Estimates from a network trained on simulations for possibly hypothetical materials (not first-principles results):

Ca6LaScZn8 (P4/mmm, tetragonal) by ML-DFT (r2SCAN) => interband ε2 (1.5 eV) 11.2